Predictions of a model fitted to DFT

ML-r²SCAN run on amorphous silicon yttrium aluminum gallium oxide (Y/(Si+Y+Al+Ga) = 0.35, Al/(Si+Y+Al+Ga) = 0.09, Ga/(Si+Y+Al+Ga) = 0.04) (remark: a learned potential made the glass) finished: static relative permittivity = 9
ML-r2SCAN+rVV10 run on a-S-Te-Ge (38 at.% Te and 21 at.% Ge, balance S) (remark: a learned potential made the glass) finished: ΔE_f = -0.1 eV/atom
ML-PBEsol + SOC run on Ir6Os2Ru (space group P-31m) finished: room-temperature resistivity = 8 μΩ-cm
ML-r2SCAN with hybrid band edges run on amorphous Lu2Se3 on monolayer MoS2 (remark: a learned potential made the glass; this method failed a lab check) finished: electron barrier height = 2.0 eV